The following values are all machine-learning estimates of the named functional's results, rather than calculations or measurements. Some random noise has been added.

Within the ML-predicted DFT-HSE06 approximation, the binding energy of the complex (neutral pair from neutral constituents, energy released on pairing) for Hf_Si-Re_Si in diamond cubic Si (No. 227) takes the value 1.8 eV.
The ML-predicted DFT-HSE06 binding energy (positive if they attract) (between neutral defects) for cobalt in an interstitial position complexed with zirconium in an interstitial position (Coᵢ–Zrᵢ) in zinc-blende SiGe (F4̄3m, no. 216, atomically ordered alloy) is 1.26 eV.
At the ML-predicted DFT-HSE06 level, the E_b (positive = bound) for neutral defects for an Au interstitial complexed with a vanadium interstitial in Ge is about 1.4 eV.
Entry for Nb on Ge's site next to W on Ge's site in zinc-blende SiGe (F-43m, an ordered alloy): ML-predicted DFT-HSE06 association energy (neutral defects, > 0 is attractive) = 1.8 eV.
The binding energy (positive if they attract) (between neutral defects) obtained with ML-predicted DFT-HSE06 for the Pt$_\text{i}$-Co$_\text{Ge}$ associate in Ge is about 1.37 eV.
In the case of vanadium in an interstitial position adjacent to vanadium in an interstitial position in zinc-blende SiGe (F-43m, no. 216, ordered alloy phase), the pair binding energy (neutral defects, isolated defects minus complex) from ML-predicted DFT-HSE06 is about 0.9 eV.
Evaluating the trap binding energy (last interstitial only, all species neutral, positive if trapped) for the defect in α-germanium made by adding an interstitial nitrogen atom to the vacancy-dopant cluster Be2V with ML-predicted DFT-HSE06 gives 4.3 eV.
In ML-predicted DFT-HSE06, the total binding energy associated with the vacancy-dopant cluster B2N2V in diamond-cubic Ge (Fd3̄m, No. 227) (remark: all defects neutral) is 3.6 eV.
Turning to Ni on Si's site next to interstitial Au in zinc-blende SiGe (F-43m, an ordered alloy), the ML-predicted DFT-HSE06 binding energy Eb (> 0 is attractive) for neutral defects amounts to 1.9 eV.
Result for the defect in diamond-cubic germanium made by adding interstitial zirconium to a single P3V defect (remark: all defects neutral), ML-predicted DFT-HSE06 level, binding energy of the added interstitial: 3.4 eV.
For vanadium on Si's site next to interstitial Ag in diamond cubic Si (Fd-3m), the binding energy (positive if they attract) (between neutral defects) at the ML-predicted DFT-HSE06 level of theory is 0.84 eV.
Note on the Fe interstitial paired with the Zn interstitial (Fe(i)–Zn(i)) in zinc-blende SiGe (an ordered alloy): binding energy Eb (neutral pair from neutral constituents, positive if bound) with ML-predicted DFT-HSE06 is 1.2 eV.
Entry for the aluminum-yttrium pair (Al(Ge)–Y(Si)) in zincblende Si0.5Ge0.5 (an ordered alloy): ML-predicted DFT-HSE06 binding energy (positive if they attract) (between neutral defects) = 0.84 eV.
For a nitrogen–ruthenium defect pair (N$_{\mathrm{Ge}}$–Ru$_{\mathrm{Ge}}$) in diamond-cubic germanium (Fd-3m, no. 227), the complex binding energy for neutral pair from neutral constituents (positive = bound) expected from ML-predicted DFT-HSE06 is 1.3 eV.
For Si-I containing a single oxygen interstitial attached to the dopant-decorated vacancy B3V (remark: all defects neutral), the ML-predicted DFT-HSE06 incremental interstitial binding energy is 2.1 eV.
Applied to the defect in diamond-cubic Ge (Fd-3m) made by adding interstitial silver to the dopant-decorated vacancy In3V (remark: all defects neutral), ML-predicted DFT-HSE06 gives the binding energy of the added interstitial as 2.2 eV.
